This document contains no calculations or measurements, only machine-learned estimates of what each named method would give. Some random noise has been added.

Modelling the Si_P–O_i pair in GaP with ML-predicted HSE06 hybrid DFT, one finds that the association energy (neutral pair from neutral constituents, isolated defects minus complex) is 0.4 eV.
For a system consisting of the hydrogen-arsenic pair (H(O)–As(O)) in monoclinic Ga₂O₃, the ML-predicted HSE06 hybrid DFT pair binding energy (positive = bound) for neutral pair from neutral constituents is -0.6 eV.
The association energy (energy released on pairing) for neutral pair from neutral constituents that ML-predicted HSE06 hybrid DFT assigns to the Ti(La)–S(O) pair in A-La₂O₃ is 0.1 eV.
The ML-predicted HSE06 hybrid DFT value of the association energy (neutral pair from neutral constituents, energy released on pairing) for As on Cu's site next to C on Cu's site in Cu2O (Pn-3m) is 0.53 eV.
Using ML-predicted HSE06 hybrid DFT, we find that the binding energy of the complex for neutral pair from neutral constituents (positive means attraction) for a complex of a sulfur interstitial and ruthenium replacing hafnium in hafnon (HfO$_{4}$Si) is 3.4 eV.
The ML-predicted HSE06 hybrid DFT pairing energy (energy released on pairing) for neutral pair from neutral constituents for Mg on Sn's site next to interstitial Sc in rutile SnO2 (P42/mnm) is 5.66 eV.
Evaluating the pair binding energy for neutral defects (positive = bound) for the bromine-ruthenium pair (Br<sub>O</sub>–Ru<sub>i</sub>) in rhombohedral perovskite LaAlO<sub>3</sub> with ML-predicted HSE06 hybrid DFT gives about 0.5 eV.
The complex binding energy (neutral defects, energy released on pairing) for a complex of a P atom occupying an O lattice site and F in an interstitial position (P_O–Fᵢ) in α-SnO, according to ML-predicted HSE06 hybrid DFT, is about 0.37 eV.
The ML-predicted HSE06 hybrid DFT binding energy (positive if they attract) (between neutral defects) for a sulfur-on-oxygen substitution next to a boron-on-hafnium substitution in orthorhombic hafnium(IV) oxide (Pca2_1, No. 29) is 1.8 eV.
Turning to the Be_Ga-Sb_Ga associate in CuAu-type In₀.₅Ga₀.₅As (ordered arrangement of the alloy atoms), the ML-predicted HSE06 hybrid DFT binding energy of the complex (neutral pair from neutral constituents, energy released on pairing) amounts to 1.51 eV.
The ML-predicted HSE06 hybrid DFT number for the binding energy Eb for neutral pair from neutral constituents (positive means attraction) of the (Sb_N–Zr_i) defect complex in zinc-blende boron nitride is 0.01 eV.
[ML-predicted HSE06 hybrid DFT] The pair binding energy for neutral defects (energy cost of separating the pair) for the Si–C complex (SiO–CO) in anatase (titanium(IV) oxide) is 1.76 eV.
At the ML-predicted HSE06 hybrid DFT level, the E$_{b}$ for neutral pair from neutral constituents (positive = bound) for a vacancy of La next to P on O's site in rhombohedral LaAlO3 (R-3c) is 3.41 eV.
With the ML-predicted HSE06 hybrid DFT functional, the pairing energy for neutral defects (energy cost of separating the pair) for an arsenic–bismuth defect pair (As$_{\mathrm{O}}$–Bi$_{\mathrm{O}}$) in hexagonal lanthanum sesquioxide works out to 0.7 eV.
Applied to the Pt-Cl pair (Ptᵢ–Cl_O) in Si₂N₂O (Cmc2₁), ML-predicted HSE06 hybrid DFT gives the binding energy (> 0 is attractive) for neutral defects as about 1.3 eV.
Note on the Pt_Ti-Zn_Sr complex in tetragonal TiSrO₃ (I4/mcm, tetragonal): association energy (neutral pair from neutral constituents, > 0 is attractive) with ML-predicted HSE06 hybrid DFT is 0.5 eV.
Applied to a pair made of interstitial Al and P at the O position in m-HfO2, ML-predicted HSE06 hybrid DFT gives the complex binding energy (neutral pair from neutral constituents, positive means attraction) as about 3.7 eV.
For the silicon vacancy neighboring zinc in an interstitial position in sinoite (Si₂N₂O), ML-predicted HSE06 hybrid DFT gives the pairing energy (positive means attraction) for neutral pair from neutral constituents as about 9.06 eV.
